ML-r2SCAN+rVV10 predicts that melt-quenched amorphous Se-Si-S (14 at.% Si and 10 at.% S, balance Se) (remark: a learned potential made the glass) has an energy of formation of -0.13 eV per atom. ML-r2SCAN with HSE06 band edges predicts that Sb on Te's site in K2ZnCdTe3 (C2/m) (remark: further charges may be stable) has an acceptor ionization energy (0/-) of 0.84 eV. ML-r²SCAN gives Ba6Mn2Zn9GaPd8 (Pbam) a predicted bandgap of 0.00 eV. ML-r2SCAN+U predicts that Mn23CrO24 (P-1) has a predicted bandgap of 1.29 eV. ML-r²SCAN predicts that SrCdAu2S4O17 (C2/c) has a hole mass of 7.8 m_e. ML-r²SCAN predicts that BaAgPO4 (P21/c) has a bulk modulus K of 66 GPa. ML-r2SCAN+rVV10 with HSE06 band edges predicts that an In2Se3(10-10)/RbPrSe2(10-14) stack (remark: 4f levels left out) has a valence band offset ΔEv (positive if lower in RbPrSe2) of -0.08 eV. ML-r2SCAN with HSE06 band edges gives a film of TaAl3 on 6H-SiC(000-1) (remark: this method failed a lab check) a Schottky barrier Φn of 2.04 eV.